Throughout this document, values are a machine-learned model's estimates of what the named functional would produce, not calculations or measurements. Some random noise has been added.

Next is silicon with a single Ti interstitial sitting right next to one S atom in an interstitial position, where ML-HSE06 puts the pair dissociation energy (energy needed to split the neutral pair into isolated neutral defects) at 0.92 eV.
The ML-HSE06 result for the binding energy (cost of moving the two defects far apart, all species neutral) of Ag occupying one Si site adjacent to an extra Al atom between lattice sites in SiGe, ordered as zinc blende (the real alloy is random) is 2.9 eV.
ML-r2SCAN+rVV10 puts the separation energy per unit area (after relaxation, impurity kept on the side that minimizes the energy) for the interface between Cr(110) and rock salt-type NbN(001) containing B at 0.40 monolayer coverage (remark: this method has passed no lab check, and failed one on pairs that react) at 3.5 J/m².
Note on the complex formed when one O atom in an interstitial position joins a vacancy decorated with three Be on adjacent substitutional sites in Si: capture energy (drop in energy on adding one neutral interstitial to the neutral cluster) with ML-HSE06 is 2.9 eV.
Entry for substitutional Se on the N site and Si on the N sublattice on neighbouring sites in wurtzite AlN: ML-HSE06 complex binding energy (sum of the two neutral formation energies minus that of the neutral pair) = 4.3 eV.
Entry for Fe occupying one Hf site as a nearest neighbour of the B interstitial in Hf0.5Zr0.5O2 in hafnia's polar orthorhombic form, with Hf and Zr in alternate (001) planes: ML-HSE06 neutral binding energy (referenced to the two isolated neutral defects, positive if pairing is favoured) = 6.4 eV.
Turning to the 1NN complex of Bi occupying one Ce site with As substituting for O in CeO2 (remark: all defects neutral), the ML-HSE06 pairwise binding energy amounts to 2.4 eV.
This section concerns an interstitial Mn atom at the interface of Y5Si3 (Mn5Si3 type) on Ge(001) (remark: an idealized interface), whose energy of segregation (dopant at the optimal interface site minus dopant in the semiconductor) in ML-r2SCAN is -2.31 eV.
The separation energy per unit area (after relaxation, impurity kept on the side that minimizes the energy) for Nb(110) on YB-ended YB2(11-21) (aluminium diboride structure) with a sheet density of 1.0e15 N atoms per cm² trapped beneath the film (remark: not checked against measurements), according to ML-r2SCAN, is about 2.62 J/m².
For reference, the ML-HSE06 defect-defect binding energy for the Ni_i defect adjacent to an extra Nb atom between lattice sites in InP (F-43m) (remark: all defects neutral) is 0.71 eV.
Within ML-r2SCAN+rVV10, the film-substrate work of separation (including relaxation, with the impurity remaining on the surface where it is more stable) for a film of Mo(110) on TiO2-ended SrTiO3(001) (cubic perovskite structure) with 1.2e15 Ti atoms per square centimetre at the interface (remark: this method failed a lab check: a work of adhesion's change between two substrates) comes to about 3.8 J/m2.
ML-r2SCAN+rVV10 relaxed adhesion energy (work per area to split the interface, minimized over which surface keeps the impurity) for Ru(0001) on HfO2(001) (tetragonal zirconia structure) with N at a dose of 2.6e14 cm^-2 where the two meet (remark: this method failed a lab check: a work of adhesion's change between two substrates): about 1.8 J/m2.
The ML-HSE06 prediction for the pair binding energy (neutral charge states, negative if unbound) of the nearest-neighbour pair of an extra Fe atom on the monolayer and Mg substituting for Mo in monolayer MoSe2 is about 2.7 eV.
